Estimates from a network trained on simulations for real and hypothetical materials (not simulated directly)

Task: estimate the ML-DFT-r2SCAN result for Hf3O3N2 [Cmc2_1].
Answer: G 80 GPa

Q: What does ML-r2SCAN+rVV10 give for SrSn3Te4WS2 [P3]?
A: The G is 14.2 GPa.

Task: estimate the ML-DFT-r2SCAN result for Ca3V3As2PO18 [P-31c].
Answer: G 47.1 GPa

Q: What does ML-DFT-r2SCAN give for Sb3Cu2Zn4 [P-3m1]?
A: The G is 18.4 GPa.